Estimates, from a fitted model

# ML-estimated indentation hardness [GPa]; ML-estimated highest optical phonon frequency [meV]; ML-estimated volume per atom [Å³]
Si19Pd11 8.2, 49, 15.46
GePd3 (P63/mmc) 3.56, 29, 14.37
CeTlCuNiPd 3.66, 28, 18.28
Si9Os4Pd 11.7, 61, 14.15
CeRh3Si (Pm-3m) 5.8, 43, 16.17
Sc0.8I0.2Sb 3.12, 29, 25.1
La7Hf4In5O26 8.7, 87, 14.05
Zr0.22Ti0.78 2.72, 29, 18.82
As5Ru 7.1, 38, 18.66
Ag2GaGeS4 2.77, 49, 21.6
Rh0.9As0.1 3.13, 31, 13.95
GeTa2 9.8, 34, 16.66
Co3Si2 11.3, 55, 11.36
Cd1.8Pd0.2 1.47, 19, 20.3
CaZn2Pd2 (C2/m) 3.32, 28, 18.41
YAgGe 3.95, 26, 20.4
PSe2 0.89, 62, 26.8
PdC5 20.0, 210, 10.11
C3Cr2Gd2 9.7, 97, 13.65
Mn1.075V1.075Ir5B2 (P4/mbm) 8.3, 65, 12.32
Zr0.98V0.02B2 22.3, 98, 10.15
Rh0.978Ru0.026Pt0.006Ni0.0059Sn0.0001As 7.3, 35, 15.25
NaH2AsO4 1.61, 290, 11.74
Ta0.91Re0.09 (Im-3m) 3.55, 23, 17.73
Y1.8Dy0.2O3 (Ia-3) 8.4, 76, 14.92
Cd2Si 3.05, 26, 21.9
Mg6Mn 1.62, 36, 21.3
NaGe0.4Si0.6 2.15, 55, 24.5
RuGe2 7.3, 38, 15.29
DyBPt2 7.3, 66, 15.79
AgTiSe2 1.51, 35, 20.4
ZrNbTaTiPtC5 15.7, 96, 11.51